formula	space group	method	interband ε2 (5 eV)
ErPt₃Al₅	Pnma	ML-DFT-r2SCAN	7.82
Y₂Au₄CuBi₃	P6̄m2	ML-DFT-r2SCAN	6.92
La₂Ho₁₀TlBi₉	I4/mmm	ML-r²SCAN+rVV10	9.5
Ca2PtPd3Sn4	P-4m2	ML-DFT-r2SCAN	6.68
V6WAg	Pm-3	ML-DFT-r2SCAN	9.6
Ra₆Sc₆Sn₆Pt₆O₁₁	P1	ML-DFT-r2SCAN	5.49
Ag₂Zn₃O₄	P3m1	ML-DFT-r2SCAN	3.69
LaYGa₅Rh₃	P6̄	ML-DFT-r2SCAN	8.8
ScNb2Mn9	C2/m	ML-DFT-r2SCAN	9.3
SnPdPt₂	P4/mmm	ML-DFT-r2SCAN	7.16
ZnGaCuSn₈	Immm	ML-DFT-r2SCAN	2.59
WPdAl₂	P4/mmm	ML-DFT-r2SCAN	8.8
Sr₄YZn₅	P4/mmm	ML-DFT-r2SCAN	3.76
Lu2Pd2In	Cmmm	ML-DFT-r2SCAN	6.92
ZrRu₃B	Pm3̄m	ML-DFT-r2SCAN	13.1
CaOs₄In₂As₄	I4̄2m	ML-DFT-r2SCAN	12.2
VNiP	Pnma	ML-DFT-r2SCAN	8.9
Y₅ScMg₆	Immm	ML-DFT-r2SCAN	4.68
ScPt₂	Fmmm	ML-DFT-r2SCAN	10.5
LaPtAg	Cmcm	ML-DFT-r2SCAN	7.72
Ca₂MgAg	P4/mmm	ML-DFT-r2SCAN	2.69
La₂Ni₃Si₂	Pmma	ML-DFT-r2SCAN	7.67
SrYAgSn₄O	P1	ML-DFT-r2SCAN	5.61
HfSn₃	Cmcm	ML-DFT-r2SCAN	9.1